ML-r²SCAN+rVV10 predicts that Fm-3m ScB12(111) on Pnma ZrGe(001) (remark: this method failed a lab check) has a work of separation of 3.34 J/m². ML-r²SCAN+rVV10, from the Fermi surface predicts that Bi2 Ca1 (P21/m, no. 11) has a mean plasma frequency of 2.71 eV. ML-r²SCAN+rVV10 with HSE06 band edges gives In(101) on top of LaScO3(010) (orthorhombic perovskite structure) an electron barrier of 2.49 eV. ML-r²SCAN+U predicts that CuCo2AuO4 (R-3m) has a hole mass of 1.59 m_e.